Calculated results with some random noise added

4H-SiC, magnesium in place of one silicon atom beside substitutional aluminum on the silicon sublattice / approximate HSE06 / energy gain upon Al_Si(-1) + Mg_Si(-1) → Al_Si–Mg_Si(-2) -0.14 eV